Surrogate-model predictions

crystal; method; remark; work of separation [J/m²]
Fm-3m Ca(100) on Fm-3m AgCl(100); ML-r2SCAN+rVV10; this method failed a lab check: work of separation; 1.79
La2BiO2(103) (I4/mmm)/Ti2AlC(0001) (P6_3/mmc) interface; ML-r2SCAN+rVV10; -; 2.62
tungsten carbide (10-11) (P-6m2)/cadmium telluride (110) (F-43m) interface; ML-r2SCAN+rVV10; this method failed a lab check: work of separation; 1.51
cobalt(0001) (P6_3/mmc)/potassium telluride (110) (Fm-3m) interface; ML-r2SCAN+rVV10; this method failed a lab check: work of separation; 0.86
TmMg(100) (Pm-3m)/manganese sulfide (100) (Fm-3m) interface; ML-r2SCAN+rVV10; this method failed a lab check: work of separation; 1.97
Sr(111) on HfO2(001) (baddeleyite structure); ML-r2SCAN+rVV10; this method failed a lab check: a work of adhesion's change between two substrates; 1.5
boron arsenide (111)B (F-43m)/tungsten diselenide (0001) (P6_3/mmc) interface; ML-r2SCAN+rVV10; -; 0.39
Cmmm Ta5B6(111) on Fm-3m PbS(100); ML-r2SCAN+rVV10; this method failed a lab check: work of separation; 1.98
niobium nitride (10-10) (P-6m2)/calcium oxide (100) (Fm-3m) interface; ML-r2SCAN+rVV10; this method failed a lab check: work of separation; 0.75
PtAl(100) (P2_13)/strontium titanate (100) (Pm-3m) interface; ML-r2SCAN+rVV10; this method failed a lab check: work of separation; 1.31
CuAl(10-1) (C2/m)/nickel disilicide (110) (Fm-3m) interface; ML-r2SCAN+rVV10; -; 2
indium monotelluride (111) (Fm-3m)/bismuth iridate (111) (Fd-3m) interface; ML-r2SCAN+rVV10; -; 1.39